Values estimated by a neural network for real and hypothetical materials

crystal; symmetry; functional; predicted gap slope with log volume [eV]
Na1 O12 V3 Zr2; R-3c; ML-r²SCAN; -1.2
Mn2TeS; R3; ML-r²SCAN; 2.2
Ca2CuF6 (calcium copper fluoride); Cmce; ML-r²SCAN; 0.0
Bi1 Fe1 Mg1 O6 Ti1; P2_1; ML-r²SCAN+U; 0.1
B1 Ca2 Fe1 O5; Pbam; ML-r²SCAN+U; 0.2
MgFe4O7 (magnesium iron oxide); C2/c; ML-r²SCAN; 0.6
Ba2Lu2O5 (barium lutetium oxide); Pnma; ML-r²SCAN; 0.1